Surrogate-model predictions

ML-estimated HSE06 run on bulk hexagonal BN, Al on B's site next to W on B's site finished: binding energy at E_F = the valence band's top = 0.25 eV
ML-HSE06 run on β-Si3N4, complex of substitutional C on the N sublattice and Ta on the Si site finished: energy lowering upon pairing, C_N(-1) + Ta_Si(+1) → C_N–Ta_Si(0) = 1.06 eV
ML-HSE06 run on cuprite Cu2O, Sc-on-Cu substitution next to the H_i defect finished: neutral complex dissociation energy = 0.63 eV
estimated HSE06 hybrid DFT run on zinc-blende GaSb (F-43m), vacancy of Ga next to interstitial vanadium (V, which isn't a vacancy) finished: binding energy of the complex ((Va_Ga–vanadium_i)^{×} from Va_Ga′ + vanadium_i^{•}, > 0 is attractive) = 0.93 eV